Estimates for ideal, clean interfaces

| Crystal | Theory | Remark | W_sep [J m⁻²] |
|---|---|---|---|
| Fm-3m ThSe(100) on P-6m2 MoP(10-11) | ML-r2SCAN+rVV10 | - | 2.62 |
| PrB₆ (111)/Ag₂SeO₄ (001) interface | ML-r2SCAN+rVV10 | this method failed a lab check: work of separation | 2.48 |
| Pt₂Si (112)/Yb (111) interface | ML-r2SCAN+rVV10 | - | 3.65 |
| ZrH₂ (112)/Pd₂B (101) interface | ML-r2SCAN+rVV10 | - | 3.09 |
| RuO₂ (100)/Ta₂C (0001) interface | ML-r2SCAN+rVV10 | - | 5.18 |
| Pm-3m YPd3(100) on Fm-3m Co2MnSi(110) | ML-r2SCAN+rVV10 | - | 3.6 |
| R-3c Al2O3(01-12) on P212121 ZnO2H2(101) | ML-r2SCAN+rVV10 | - | 1.4 |
| cubic ZnS (111)B/SrGa₂Te₄ (010) interface | ML-r2SCAN+rVV10 | - | 0.71 |
| I41/a CaZnF4(112) on F-43m GaP(111)B | ML-r2SCAN+rVV10 | - | 0.82 |
| Pd (110)/AgAlTe₂ (110) interface | ML-r2SCAN+rVV10 | this method failed a lab check: work of separation | 2.44 |
| Os (101̄1)/AlP (110) interface | ML-r2SCAN+rVV10 | this method failed a lab check: work of separation | 3.22 |
| NiSi₂ (111)/HfSi (001) interface | ML-r2SCAN+rVV10 | - | 2.88 |
| NbSb₂ (001)/NaCl (100) interface | ML-r2SCAN+rVV10 | this method failed a lab check: work of separation | 0.56 |
| Ge (111)/TlBiS₂ (0001) interface | ML-r2SCAN+rVV10 | - | 0.6 |
| Mo₂GaC (0001)/RbDyO₂ (0001) interface | ML-r2SCAN+rVV10 | this method failed a lab check: work of separation | 0.42 |
| SrMg₂Sb₂ (0001)/RbLaO₂ (0001) interface | ML-r2SCAN+rVV10 | - | 0.24 |